Estimated by a model fitted to DFT

cubic NiSi2(110)/hexagonal Co(0001) interface by ML-r2SCAN+rVV10 -> work of separation 3.81 J m-2
hexagonal Ni3N(0001)/cubic YbHg(111) interface by ML-r2SCAN+rVV10 -> work of separation 2.91 J m-2
cubic Pt(100)/orthorhombic ZrGe2(010) interface by ML-r2SCAN+rVV10 -> work of separation 4.52 J m-2
C2/m Ti8Se3(20-1) on I41/amd Sn(100) by ML-r2SCAN+rVV10 -> work of separation 3.15 J m-2
Pm-3m HfRu(100) on Fm-3m NbN(100) by ML-r2SCAN+rVV10 -> work of separation 5.09 J m-2
rhombohedral Bi2Te2Se(0001)/hexagonal InGaO3(0001) interface by ML-r2SCAN+rVV10 -> work of separation 0.25 J m-2
tetragonal TiAl3(001)/tetragonal ZrAl3(001) interface by ML-r2SCAN+rVV10 -> work of separation 4.15 J m-2
cubic ScSb(100)/orthorhombic SrSnO3(010) interface by ML-r2SCAN+rVV10 (remark: this method failed a lab check: work of separation) -> work of separation 2.05 J m-2